# Learned estimates of DFT results for known or invented materials

[ML-r2SCAN+rVV10] C3O3(PO4)2 (010) [P-1]: ionization potential (IP) = 8.74 eV
[ML-r2SCAN+rVV10] Cu2ThO4 (112) [P4_2/nnm]: ionization potential (IP) = 5.17 eV
[ML-r2SCAN+rVV10] mercury selenide (111) [C2/c]: ionization potential (IP) = 5.70 eV
[ML-r²SCAN] In2SiS (110) [I-42d]: ionization potential (IP) = 5.23 eV